At the ML-r²SCAN with HSE06 band edges level, Ti on Nb's site in Nb2O5 (space group C2/m) (in the growth that favours it most) (remark: further charges may be stable) shows a ΔHf (EF = E_VBM + Eg/2) of 0.39 eV. According to ML-r²SCAN with HSE06 band edges, the Hᵢ defect in La₂BN₃ (space group P2₁/c) (at the defect's most favorable μ limit) (remark: further charges may be stable) has a ΔHf (EF = E_VBM + Eg/2) of 0.28 eV. According to ML-r²SCAN with HSE06 band edges, S vacancy in Tl2MnAs2S5 (space group Cmce) (in the growth that favours it most) (remark: further charges may be stable) has a ΔHf (EF = E_VBM + Eg/2) of 1.02 eV. According to ML-r²SCAN with HSE06 band edges, the V_Be defect in Al₂BeSiP₄ (space group Pc) (at the defect's most favorable μ limit) (remark: further charges may be stable) has a ΔHf (EF = E_VBM + Eg/2) of 2.22 eV. According to ML-r²SCAN with HSE06 band edges, the V_Ga defect in Ac₇GaO₁₂ (actinium gallium oxide) (space group C2/c) (at the defect's most favorable μ limit) (remark: further charges may be stable) has a ΔHf (EF = E_VBM + Eg/2) of 1.95 eV. At the ML-r²SCAN with HSE06 band edges level, interstitial O in La3YO6 (space group Cmc21) (in the growth that favours it most) (remark: further charges may be stable) shows a ΔHf (EF = E_VBM + Eg/2) of 0.16 eV. At the ML-r²SCAN+rVV10 with HSE06 band edges level, the Sr_Sb defect in Sb₂CdGeAs₂Se₂ (space group C2) (at the defect's most favorable μ limit) (remark: further charges may be stable) shows a ΔHf (EF = E_VBM + Eg/2) of 1.62 eV. At the ML-r²SCAN+rVV10 with HSE06 band edges level, Bi on In's site in Bi2In4S9 (space group P21/m) (in the growth that favours it most) (remark: further charges may be stable) shows a ΔHf (EF = E_VBM + Eg/2) of 0.39 eV.